Estimates, from a fitted model

ML-estimated thermal conductivity [W m⁻¹ K⁻¹]:
rubidium chromium sulfide (RbCrS2), 2.3
B0.07Al0.93N, 19
Zn6CdSiAs6, 1.5
molybdenum chloride (Mo5Cl8) (C2/m), 1.6
lithium yttrium lutetium fluoride (LiY0.66Lu0.34F4), 4.3
Rb2Zn3S4, 1.4
CoAs0.04P0.96, 17
KYb6Fe3BiS14, 1.5